# Predictions of a model fitted to DFT for known or invented materials (not first-principles results)

compound; space group; functional; onset of direct absorption at 10 per μm [eV]
K3Na3Ta4Cl18; P6_3/mmc, #194; ML-r²SCAN+rVV10 shifted to the HSE06 gap; 1.94
K2Mg2US6; Pm, #6; ML-r²SCAN+rVV10 shifted to the HSE06 gap; 2.81